Surrogate-model predictions for real and hypothetical materials (not simulated directly)

When Fe₂Se₃ in P4₂/m, #84 (at 300 K) is calculated with ML-r2SCAN+rVV10, the lattice thermal conductivity κL is 2.09 W/(m K).

We ran ML-r2SCAN on Zn₄TeS₃ in I4̄2m, #121 and found that its average volume per atom is 21.8 Å3/atom.